C24H32FeAs2O10 (P-1) | ML-r²SCAN+rVV10 | effective mass of a hole (m*h): 32 m0
cubic scandia (Ia-3, cubic), Mg substitutional on Sc | ML-r²SCAN with HSE06 band edges (remark: further charges may be stable) | acceptor ionization energy (0/1-): 1.0 eV
film of InP3 on InP(110) | ML-DFT (r2SCAN) | energy per unit interface area: 0.8 J/m2
trigonal Li2DyRhPt2 (P-3m1, trigonal) | ML-DFT (r2SCAN) | ωp: 4.1 eV
cubic V6MoAu (Pm-3, cubic) | ML-DFT (r2SCAN) | ωp: 2.8 eV
Na7Al2Sb5 (P21/m) | ML-r²SCAN+rVV10 | me*: 0.5 m0
high-temperature barium germanate, C substitutional on O | ML-r²SCAN with HSE06 band edges (remark: further charges may be stable) | transition level ε(1+/0) measured from the VBM: 3.2 eV
Re(0001) deposited on monazite-type LaPO4(001) | ML-r²SCAN+rVV10 with HSE06 band edges | Schottky barrier Φn: 3.1 eV
monoclinic Cd4Ga2GeNF15 (P2_1/c, monoclinic) | ML-r²SCAN, quasi-harmonic to first order | r2SCAN-calculated average linear thermal expansivity at room temperature: 14 10⁻⁶/K
orthorhombic Ti3GeO8 (Amm2, orthorhombic) | ML-DFT (r2SCAN) | high-frequency dielectric constant: 6.0
1:2 ordered perovskite barium magnesium tantalate, missing O atom | ML-r²SCAN with HSE06 band edges (remark: further charges may be stable) | transition level ε(1+/0) measured from the VBM: 4.2 eV
a-B-Y-O-N (cation ratio B:Y = 97:3, N/(N+O) = 0.5) | ML-r²SCAN+rVV10 (remark: a learned potential made the glass) | Young's modulus: 90 GPa